Rough figures, taken from calculations and perturbed at random

According to approximate HSE06, a substitutional W impurity at the Hf site in ordered Hf0.5Zr0.5O2 (Pc) (modeled as an ordered alloy) has an E(+/0) - E_VBM of 3.67 eV. At the approximate HSE06 level, a H interstitial defect neighboring a substitutional Mg impurity at the Zr site in m-ZrO2 (remark: the host may rearrange around Mg_Zr–H_i(+1)) shows an E(+/-) - E_VBM of 0.97 eV. At the approximate HSE06 level, S on O's site next to Zn on Ga's site in beta-Ga2O3 (C2/m) shows an E(3+/+) - E_VBM of 1.26 eV. At the approximate HSE06 level, a substitutional Cd impurity at the Ga site neighboring a substitutional Ca impurity at the Ga site in wurtzite GaN (P63mc) shows an E(-/2-) - E_VBM of 1.16 eV. At the approximate HSE06 level, a substitutional Zr impurity at the Y site neighboring a substitutional Si impurity at the Y site in cubic Y2O3 shows an E(2+/0) - E_VBM of 4.72 eV. At the approximate HSE06 level, a substitutional Si impurity at the Hf site neighboring a substitutional Lu impurity at the Hf site in baddeleyite-type HfO2 (remark: the host may rearrange around Lu_Hf–Si_Hf(+1)) shows an E(+/0) - E_VBM of -0.01 eV. According to approximate HSE06, Zr on Al's site next to Zr on Al's site in wurtzite AlN (P63mc) has an E(0/-) - E_VBM of 4.67 eV. According to approximate HSE06, a substitutional Be impurity at the Si site neighboring a substitutional Be impurity at the Si site in 4H-SiC (remark: Be_Si–Be_Si(-4) may not be converged; Be_Si–Be_Si can rearrange into a lower defect) has an E(3-/4-) - E_VBM of 2.48 eV. According to approximate HSE06, a substitutional P impurity at the Si site neighboring a substitutional B impurity at the Si site in beta-Si3N4 (remark: some electrons of B_Si–P_Si(-4) may be the host's own; B_Si–P_Si(-4) may not be converged) has an E(2-/4-) - E_VBM of 5.68 eV. At the approximate HSE06 level, a vacancy on the Mo sublattice neighboring a substitutional W impurity at the Mo site in 2H-MoS2 (P63/mmc) shows an E(-/2-) - E_VBM of 0.58 eV. At the approximate HSE06 level, Ge on In's site next to Mg on In's site in bixbyite In2O3 (Ia-3) shows an E(+/0) - E_VBM of 0.37 eV. At the approximate HSE06 level, a vacancy on the In sublattice neighboring a substitutional S impurity at the P site in zincblende InP (F-43m) (remark: S_P–v_In can rearrange into a lower defect) shows an E(0/-) - E_VBM of 0.26 eV. According to approximate HSE06, an O interstitial neighboring a substitutional Hf impurity at the La site in hexagonal La2O3 (remark: the host may rearrange around Hf_La–O_i(-3)) has an E(-/3-) - E_VBM of 5.08 eV. According to approximate HSE06, Hf on Si's site next to Hf on Si's site in α-quartz SiO2 (P3221) has an E(+/0) - E_VBM of 0.17 eV. According to approximate HSE06, a substitutional N impurity at the O site neighboring a substitutional Li impurity at the Zn site in indium gallium zinc oxide (InGaZnO4) (P2/m) (modeled as an ordered alloy) (remark: Li_Zn–N_O(+4) has rearranged away from the named sites; Li_Zn–N_O(+4) may not be converged) has an E(4+/3+) - E_VBM of 0.66 eV. At the approximate HSE06 level, a vacancy on the As sublattice neighboring a substitutional Be impurity at the Al site in zincblende AlAs shows an E(0/-) - E_VBM of 1.68 eV. According to approximate HSE06, a vacancy of O next to interstitial H in alpha-quartz GeO2 (P3121) (remark: v_O–H_i(+3) may not be converged) has an E(3+/+) - E_VBM of 2.21 eV. At the approximate HSE06 level, a vacancy on the Ga sublattice neighboring a substitutional C impurity at the As site in cubic GaAs (remark: C_As–v_Ga can rearrange into a lower defect) shows an E(2-/3-) - E_VBM of 0.71 eV. According to approximate HSE06, a substitutional N impurity at the O site neighboring a substitutional Ge impurity at the Al site in alpha-Al2O3 has an E(0/2-) - E_VBM of 6.55 eV. At the approximate HSE06 level, O on N's site next to a vacancy of B in BN (F-43m) shows an E(+/0) - E_VBM of 0.61 eV. At the approximate HSE06 level, a Ni interstitial defect neighboring substitutional Se in diamond cubic Si (Fd-3m) shows an E(+/0) - E_VBM of 0.54 eV.